According to ML-r²SCAN+rVV10, LaRbCl₆ in R3̄ has an electron effective mass for density of states calculations of 22 m0. According to ML-r²SCAN+rVV10, VAgSe₃ in P3₂ has an estimated change in the smallest direct energy gap per unit volumetric strain of 1.0 eV.